Crystal, Symmetry, Functional, Resistivity × MFP along the best axis [×10⁻¹⁶ Ω m²]
AgAuF2, "R-3m, No. 166", ML-DFT (r2SCAN), 89
NiSr6S4, Cmcm, ML-DFT (r2SCAN), 85
SrTa3S6, R3m, ML-DFT (r2SCAN), 24
Ta2Mn5Co3S8O8, "P4_2mc, No. 105", ML-r2SCAN+rVV10, 58
La3Pd2In9, Immm, ML-DFT (r2SCAN), 24
VIr, "P4/mmm, No. 123", ML-DFT (r2SCAN), 5.6
Mg2Sc7Bi4, "I4mm, No. 107", ML-r2SCAN+rVV10, 29
ordered RhAs0.5Sb0.5, "Pmc2_1, No. 26", ML-DFT (r2SCAN), 18
FeCuPdGa, "P4mm, No. 99", ML-DFT (r2SCAN), 10
Mg4Ti2B2Rh8W5, "Cmm2, No. 35", ML-DFT (r2SCAN), 16
Hf6Mg2Nb3Cu, "P3, No. 143", ML-DFT (r2SCAN), 16
Mo4RhB4, "P-4m2, No. 115", ML-DFT (r2SCAN), 12
V6O13, "C2/m, No. 12", ML-r2SCAN+U, 33
As3Mg4, "R-3m, No. 166", ML-r2SCAN+rVV10, 23
LuIrGa, P-62m, ML-DFT (r2SCAN), 12
La5Sc4Ga4, "I4/m, No. 87", ML-DFT (r2SCAN), 29